Surrogate-model predictions

RuAl(110) in contact with ZnTiO3(10−14) / ML-estimated r2SCAN+rVV10 (remark: this method failed a lab check: a work of adhesion's change between two substrates) / work of interfacial separation per unit area 1.69 J/m2
orthorhombic FeAl6(001) on a cubic HfO2(111) substrate / ML-estimated r2SCAN+rVV10 (remark: this method failed a lab check: work of separation) / interface separation energy 1.23 J/m2
CrB-type TaB(010) on a cubic TaC(100) substrate / ML-estimated r2SCAN+rVV10 / interface separation energy 6.14 J/m2
tetragonal TiAlN2(001) [rock salt (100)] on a B1 NdSb(100) substrate / ML-estimated r2SCAN+rVV10 / interface separation energy 1.27 J/m2
hexagonal MgTe(10-10) on a monoclinic Ga4GeO8(20-1) substrate / ML-estimated r2SCAN+rVV10 / interface separation energy 0.84 J/m2
monoclinic MoO2(10-1) on a cubic Ir(111) substrate / ML-estimated r2SCAN+rVV10 / interface separation energy 2.36 J/m2
tetragonal Ir3Si(101) on a rhombohedral RhF3(01-12) substrate / ML-estimated r2SCAN+rVV10 (remark: this method failed a lab check: work of separation) / interface separation energy 1.6 J/m2
Fm-3m Au(111) on Pbca ZnAs(001) / ML-estimated r2SCAN+rVV10 (remark: this method failed a lab check: work of separation) / interface separation energy 1.26 J/m2
C11b TaNi2(001) on a cubic Sc3InN(110) substrate / ML-estimated r2SCAN+rVV10 / interface separation energy 2.94 J/m2
orthorhombic Ca2Ge(100) on a rhombohedral Al4C3(0001) substrate / ML-estimated r2SCAN+rVV10 / interface separation energy 0.73 J/m2
Ce(111) in contact with B-terminated NbB2(0001) / ML-estimated r2SCAN+rVV10 (remark: this method has passed no lab check, and failed one on pairs that react) / work of interfacial separation per unit area 4.97 J/m2
cubic La(111) on a rhombohedral SrSn2As2(0001) substrate / ML-estimated r2SCAN+rVV10 / interface separation energy 1.34 J/m2